Formula & Symmetry & System & Functional & Remark & Result \\
\hline
amorphous As23Si18S46Sb13 & - & - & an ML model of a learned potential & - & mass density (ρ) 2.96 g/cc \\
TiTeSe2O8 & C2/c & - & ML-DFT-r2SCAN & - & optical permittivity ε_opt 4.48 \\
Fe0.84Al0.13In0.03 glass & - & - & ML-DFT-r2SCAN & a learned potential made the glass; the modulus is about 15% above a fully relaxed glass's & Young's modulus 136 GPa \\
BaO(100) [Fm-3m]/ZnO(10-10) [P63mc] & - & - & ML-r2SCAN+rVV10 with HSE06 band edges & - & valence band offset (BaO relative to ZnO) 0.59 eV \\
Ta2C(0001) [P-3m1] deposited on CaCO3(0001) [R-3c] & - & - & ML-r2SCAN+rVV10 with HSE06 band edges & this method failed a lab check & E_c − E_F at the interface 2.70 eV \\
La2 N4 Sc1 Zr1 & P2/m & - & ML-DFT-r2SCAN & - & ρ(300 K) 26.4 micro-ohm cm \\
Ca2 O4 Si1 & Pnma & Ba_{Ca} defect & ML-DFT-HSE06 & further charges may be stable & (-1/0) defect level above the top of the valence band 6.05 eV \\
CrCl2 (2L) & - & - & ML-r2SCAN+rVV10 & this method failed a lab check & interlayer separation energy 0.207 J m-2 \\
C5H5BBrNO2 & P21/c & - & ML-DFT-HSE06 & - & optical permittivity ε_opt 2.83 \\
Ca2 N2 Zn1 & I4/mmm & Y_{Ca} defect, growth conditions most conducive to defect formation & ML-r2SCAN with HSE06 band edges & further charges may be stable & defect formation energy E^f for a mid-gap Fermi level -0.02 eV \\
Cu1 Nb1 S3 & Pnma & Mo_{Nb} defect & ML-DFT-HSE06 & further charges may be stable & (0/+1) defect level above the top of the valence band 0.36 eV \\
BaICl & P4/nmm & - & ML-r2SCAN+rVV10 & - & electron effective mass m* 0.57 m0 \\